The numbers that follow are not calculations or measurements: all are machine-learned estimates of what the specified method would give. Some random noise has been added.

Next is an interstitial Mn atom at the interface of Ge(110) with an overlayer of Os (remark: an idealized interface), where estimated r2SCAN puts the segregation energy (dopant energy at the best interface site minus that inside the semiconductor) at about -2.70 eV.
The short answer is that the estimated r2SCAN interfacial dopant segregation energy for one W atom in an interstitial position at the Ni3Si/Ge(111) interface (remark: an idealized interface) is -2.6 eV.
For one S atom in an interstitial position where ZrSi2 meets Ge(111) (remark: an idealized interface), estimated r2SCAN gives the segregation energy as -2.2 eV.
Estimated r2SCAN puts the segregation energy per dopant atom for substitutional C on the Si site at the interface of LaGe on SiGe(001) (remark: an idealized interface) at -0.15 eV.
For the best-site segregation energy for HfGe on Si(111) with substitutional Be on the Si site at the interface (remark: an idealized interface), the estimated r2SCAN value is about -2.30 eV.
Based on estimated r2SCAN, the segregation energy (best interface site versus semiconductor bulk, negative values favour pile-up) for the Sc interstitial at the buried interface of K-covered Si(111) (remark: an idealized interface) is estimated at -1.9 eV.
Within the estimated r2SCAN approximation, the interfacial segregation energy for substitutional Te on the Si site at the interface of Si(110) with an overlayer of Mo (remark: an idealized interface) takes the value -2.37 eV.
According to estimated r2SCAN, the interface segregation energy for a single Sb atom replacing Si sitting between the Mo (bcc) film and the SiGe(001) surface (remark: an idealized interface) equals about -0.9 eV.
The estimated r2SCAN data give the minimum segregation energy (interface minus semiconductor interior, at the most favourable site) for the Li interstitial at the SiGe(001) face beneath a layer of ScGa2 (remark: an idealized interface) as about -0.74 eV.
Note that the estimated r2SCAN energy of segregation (dopant at the optimal interface site minus dopant in the semiconductor) for one Pd atom in an interstitial position at the interface of alpha-FeSi2 on SiGe(001) (remark: an idealized interface) is -1.7 eV.
For amorphous Y0.9Hf0.1O1.55 on SiGe3(001) with a single Zn interstitial at the interface (remark: an idealized interface; a learned potential made the glass), the estimated r2SCAN bulk-to-interface segregation energy is -1.24 eV.
